Estimated by a model fitted to DFT

Q: What does ML-estimated hybrid DFT (HSE06) give for calcium replacing gallium paired with phosphorus replacing oxygen in beta-Ga₂O₃ (C2/m)?
A: The binding energy of the complex (> 0 is attractive) for (Ca_Ga–P_O)²⁻ formed from Ca_Ga⁻ + P_O⁻ is -0.87 eV.

Q: What does surrogate hybrid DFT (HSE06) give for titanium replacing hafnium paired with the iron interstitial in polar orthorhombic HfO₂ (Pca2₁)?
A: The binding energy of the complex (> 0 is attractive) for (Ti_Hf–Feᵢ)⁴⁻ formed from Ti_Hf²⁻ + Feᵢ²⁻ is -0.05 eV.

Q: What does estimated hybrid DFT (HSE06) give for F on O's site next to interstitial Hf in HfZrO4 (Pc) (an ordered alloy)?
A: The binding energy of the complex (> 0 is attractive) for (F_O–Hfᵢ)⁺ formed from F_O⁺ + Hfᵢ⁰ is 0.23 eV.

Q: What does ML-estimated hybrid DFT (HSE06) give for the aluminum vacancy paired with the manganese interstitial in theta-Al₂O₃?
A: The binding energy of the complex (> 0 is attractive) for (V_Al–Mnᵢ)⁻ formed from V_Al³⁻ + Mnᵢ²⁺ is 4.54 eV.

Task: estimate the ML-estimated hybrid DFT (HSE06) result for lutetium replacing zirconium paired with sulfur replacing oxygen in monoclinic ZrO₂.
Answer: binding energy of the complex (> 0 is attractive) for (Lu_Zr–S_O)⁻ formed from Lu_Zr⁻ + S_O⁰ 0.14 eV

Task: estimate the ML-hybrid DFT (HSE06) result for copper replacing gallium paired with magnesium replacing gallium in GaAs.
Answer: binding energy of the complex (> 0 is attractive) for Fermi energy at the valence band edge 0.16 eV

Task: estimate the ML-predicted hybrid DFT (HSE06) result for Cl on C's site next to Ga on Si's site in 3C-SiC (F-43m).
Answer: binding energy of the complex (> 0 is attractive) for (Cl_C–Ga_Si)²⁺ formed from Cl_C³⁺ + Ga_Si⁻ 2.12 eV

Task: estimate the estimated hybrid DFT (HSE06) result for a substitutional germanium impurity paired with a substitutional ruthenium impurity in Si.
Answer: binding energy of the complex (> 0 is attractive) for (Ge_Si–Ru_Si)²⁺ formed from Ge_Si⁰ + Ru_Si²⁺ 0 eV

Task: estimate the ML-predicted hybrid DFT (HSE06) result for calcium replacing molybdenum paired with tungsten replacing molybdenum in molybdenite (MoS₂) (P6₃/mmc).
Answer: binding energy of the complex (> 0 is attractive) for (Ca_Mo–W_Mo)⁰ formed from Ca_Mo⁰ + W_Mo⁰ 0.1 eV

Task: estimate the ML-predicted hybrid DFT (HSE06) result for F on N's site next to Hf on Ga's site in wurtzite GaN (P63mc).
Answer: binding energy of the complex (> 0 is attractive) for (F_N–Hf_Ga)³⁺ formed from F_N²⁺ + Hf_Ga⁺ -1.07 eV

Q: What does estimated hybrid DFT (HSE06) give for scandium replacing germanium paired with the fluorine interstitial in argutite (GeO₂)?
A: The binding energy of the complex (> 0 is attractive) for (Sc_Ge–Fᵢ)²⁻ formed from Sc_Ge⁻ + Fᵢ⁻ is 0.21 eV.

Q: What does ML-predicted hybrid DFT (HSE06) give for niobium replacing indium paired with scandium replacing indium in InP?
A: The binding energy of the complex (> 0 is attractive) for (Nb_In–Sc_In)²⁺ formed from Nb_In²⁺ + Sc_In⁰ is 0.01 eV.